Machine-learning estimates, not calculations

With estimated r2SCAN, we obtain for Cd(i), q = 0 in zinc-blende BAs a migration enthalpy of 1.4 eV.

Calculations on I(Si) diffusing via V(Si) in the +2 charge state in 3C-SiC with ML-predicted r2SCAN yield a migration barrier of 6.01 eV.

Calculations on Ru atom at an interstitial site in charge state +2 in tetragonal ZrO2 with ML-predicted r2SCAN yield a migration barrier of 2.67 eV.

Calculations on interstitially diffusing Br in charge state -1 in SnO2 (rutile) with ML-r2SCAN yield an activation energy for migration of 0.39 eV.

With ML-r2SCAN, we obtain for mobile interstitial Au in the -1 charge state in AlAs (zinc-blende) a long-range migration barrier of 0.72 eV.

Calculations on Pt in interstitial configuration, q = +1 in zinc-blende InP with estimated r2SCAN yield a migration barrier of 0.59 eV.

Calculations on Pd in interstitial configuration in charge state 0 in WS2 (bulk 2H) with estimated r2SCAN yield a diffusion barrier of 1.03 eV.

Calculations on P migration by the interstitial mechanism in La2O3 (space group P-3m1) (hexagonal, charge +3) with ML-predicted r2SCAN yield a migration energy of 1.88 eV.

With ML-predicted r2SCAN, we obtain for Ge-site Ga with an adjacent Ge vacancy, q = -5 in GeO2 (space group P42/mnm) (rutile) a migration energy of 2.53 eV.

Calculations on Sb(i) in charge state +1 in zinc-blende GaP with estimated r2SCAN yield a kinetic barrier to long-range diffusion of 1.01 eV.

With surrogate HSE06, we obtain for interstitial C diffusion in ZnTe (space group F-43m) (zinc-blende, charge +2) a migration barrier of 0.86 eV.

Calculations on the 0 state of interstitially diffusing N in SiO2 (space group P3221) (α-quartz) with ML-r2SCAN yield a migration energy of 1.3 eV.

With surrogate r2SCAN, we obtain for the Ba_Pt-V_Pt pair in fcc Pt a migration barrier of 2 eV.

With surrogate HSE06, we obtain for diffusing Fe interstitials in charge state +2 in litharge-type SnO an activation energy for migration of 0.59 eV.

Calculations on the interstitial Hf atom in charge state +4 in rhombohedral LaAlO3 with ML-estimated HSE06 yield an activation energy for migration of 2.71 eV.

Calculations on H migration by the interstitial mechanism in Ga2O3 (space group C2/m) (β-phase, charge -1) with ML-predicted r2SCAN yield a kinetic barrier to long-range diffusion of 0.95 eV.

With ML-predicted HSE06, we obtain for W migration by the interstitial mechanism in MoS2 (space group P63/mmc) (bulk 2H, charge +4) a diffusion barrier of 1.52 eV.

With ML-predicted r2SCAN, we obtain for the +3 state of As(O) diffusing via V(O) in bixbyite Y2O3 a diffusion barrier of 2.04 eV.

With ML-r2SCAN, we obtain for Cr on interstitial sites with charge +2 in CdTe (zinc-blende) a kinetic barrier to long-range diffusion of 0.71 eV.

With surrogate HSE06, we obtain for Si migration by the interstitial mechanism in ZnSe (space group F-43m) (zinc-blende, charge +4) a migration barrier of 1.98 eV.

Calculations on Pd migration by the interstitial mechanism in YF3 (space group Pnma) (orthorhombic, charge +2) with estimated r2SCAN yield an activation energy for migration of 1.81 eV.

Calculations on the I_Zr–V_Zr complex in ZrN (rock-salt) with surrogate r2SCAN yield a kinetic barrier to long-range diffusion of 3.44 eV.

With surrogate r2SCAN, we obtain for substitutional F on the Ti sublattice diffusing with a Ti vacancy in TiSi2 (C54) an activation energy for migration of 3.81 eV.

Calculations on substitutional Ru on the Si sublattice diffusing with a Si vacancy in fluorite-type CoSi2 with estimated r2SCAN yield a migration barrier of 1.94 eV.

Calculations on diffusing Zr interstitials carrying total charge +1 in WSe2 (bulk 2H) with ML-predicted HSE06 yield a kinetic barrier to long-range diffusion of 1.83 eV.

With ML-predicted r2SCAN, we obtain for the +2 state of Zn_i in C (diamond-cubic) a migration barrier of 1.31 eV.

Calculations on the W_In-V_In pair in the 0 charge state in In2O3 (bixbyite) with ML-predicted r2SCAN yield a hopping barrier for long-range diffusion of 3.31 eV.

With surrogate r2SCAN, we obtain for migration of interstitial silver in GaN (space group P63mc) (wurtzite, charge +1) a migration barrier of 0.8 eV.

With estimated r2SCAN, we obtain for the -3 state of B substituting Sc and migrating via a Sc vacancy in bixbyite Sc2O3 a migration barrier of 1.93 eV.

Calculations on Ga_Be + V_Be complex, q = -1 in wurtzite BeO with estimated r2SCAN yield a diffusion barrier of 2.02 eV.

Calculations on Ni hopping via vacancies in HfO2 (space group Pca21) (polar orthorhombic, on Hf's site, paired with a vacancy of Hf, charge +2) with ML-estimated r2SCAN yield an activation energy for migration of 2.89 eV.

With ML-estimated r2SCAN, we obtain for Al migration by the interstitial mechanism in BN (space group F-43m) (zinc-blende, charge -1) a migration enthalpy of 2.69 eV.